Estimated by a model fitted to DFT

Q: What does estimated r²SCAN+rVV10 give for Y2C (10-14) grown on RuAl (111)?
A: The ideal work of separation (W_sep) is 3.82 J/m2.

Q: What does estimated r²SCAN+rVV10 give for GeSb2Te4 (0001) grown on Bi2O2S (110)?
A: The ideal work of separation (W_sep) is 0.29 J/m2.